Rough figures, taken from calculations and perturbed at random.

We report the approximate hybrid DFT (HSE06) migration energy (E$_{m}$) for three-dimensional transport for diffusion of interstitial molybdenum in zincblende ZnS (q = 0) (remark: At the highest saddle the closed shell isn't the lowest electronic state; If the spin changes on the way, to 4 unpaired electrons, the barrier in r2SCAN could be as low as 0.73 eV; If the spin changes on the way, to 4 unpaired electrons, the barrier in HSE06 could be as low as 0.77 eV; If the spin changes on the way, to 2 unpaired electrons, the barrier in r2SCAN in the smaller cell could be as low as 1.20 eV) as 2.14 eV.
Evaluating the work of separation with slabs frozen at the interface geometry for PtZn on amorphous ZrO2 (remark: a learned potential made the glass) with approximate DFT (r2SCAN) gives 1.31 J m⁻².
[approximate DFT (r2SCAN)] The highest saddle-point energy for solute jumps for Nb migration by the vacancy mechanism in Ru (P63/mmc, hcp, on Ru's site, paired with a vacancy of Ru) is 0.72 eV.
For GaAs0.625P0.375/Al0.875Ga0.125P on GaAs(001), the conduction band offset ΔE$_{c}$ (positive if lower in the first layer) expected from approximate HSE06 + SOC is about -0.74 eV.
Density functional theory with approximate DFT (r2SCAN) puts the ΔG$_{seg}$ (bulk → GB) for S in Au at 600 K at -0.6 eV.
System: Pnma CaH$_{2}$(011) grown on Ia$\bar{3}$ La$_{2}$O$_{3}$(110); functional: approximate r²SCAN+rVV10 with HSE06 band edges; conduction band offset ΔE$_{c}$ (positive if lower in the substrate): 0.5 eV.
Estimated valence band offset ΔE$_{v}$ (positive if lower in the substrate) for Cmc2$_{1}$ Rb$_{2}$S$_{3}$(010) grown on P6$_{3}$mc GaN(11$\bar{2}$0) (approximate r²SCAN+rVV10 with HSE06 band edges): about 0.33 eV.
Checked the approximate DFT (r2SCAN) migration energy (E$_{m}$) for three-dimensional transport for diffusion of interstitial zinc in cuprite Cu$_{2}$O (q = +2) (remark: In r2SCAN a form with the displaced host atom further from the guest, or the host further rearranged, lies up to 0.1 eV below the lowest compact form; The lowest form's or the saddle's largest moves, in the smaller cell and then in HSE06, add up to over 0.8 Å, so HSE06's value is less sure) and got about 0.30 eV.
In the case of B for Si in plane 3 (site 1, with 4 Si as neighbours) at a contact of amorphous Hf0.50Si0.50 on Si, sample 2, the ΔSBH for electrons from approximate r²SCAN (VASP, relaxed, spin orbit: False) is about 0.10 eV.
According to approximate hybrid DFT (HSE06), the binding energy of the complex for neutral defects (energy released on pairing) for the complex formed by a tin substitutional on zinc and a silver substitutional on zinc in wurtzite ZnO (P6$_{3}$mc) equals 2.04 eV.
Checked the approximate hybrid DFT (HSE06) partition energy E$_{part}$ (in In$_{0.5}$Ga$_{0.5}$P − in GaAs) for Si in place of Ga or In at the interface of In0.5Ga0.5P on GaAs(001) (1.56×10¹⁴ per cm²) and got about -0.3 eV.
In the approximate r²SCAN with HSE06 band edges description of Hf5Si3 on Si(111), with segregated Y (remark: this method failed its lab check), the Φ$_{Bp}$ is about 0.61 eV.
Here the (2−/3−) level relative to the valence band maximum for the complex formed by a zirconium vacancy and an oxygen vacancy in baddeleyite (ZrO$_{2}$) is given by approximate PBE0 as about 5.48 eV.
What does approximate DFT (r2SCAN) give for the dopant segregation energy (interface minus Si bulk) of Sb_Ge or Sb_Si at the Si$_{0.5}$Ge$_{0.5}$/Si(110) interface (at a coverage of 1.19 × 10¹⁴ atoms cm⁻²) (remark: the alloy is an ordered stand-in)? -0.1 eV.
Based on approximate r²SCAN with HSE06 band edges, the Φ$_{Bp}$ for Al on InAlAs2(001) (remark: this method failed a lab check: a barrier's change between two contacts on one III–V crystal; this method failed a lab check: a barrier's change between two nitrides or other such compounds on Si or Ge) is estimated at 1.06 eV.
Approximate r²SCAN+rVV10 with HSE06 band edges puts the conduction band offset ΔE$_{c}$ (positive if lower in the bottom layer) for 1L-BiOBr/1L-GaS at -1.4 eV.
Entry for the complex formed by silicon on the hafnium site and a phosphorus substitutional on silicon in tetragonal HfSiO$_{4}$ (I4$_{1}$/amd): approximate DFT (r2SCAN) binding energy of the complex for P$_{\mathrm{Si}}$[1+] + Si$_{\mathrm{Hf}}$[2−] ⇌ (P$_{\mathrm{Si}}$-Si$_{\mathrm{Hf}}$)[1−] (energy released on pairing) = 1.14 eV.
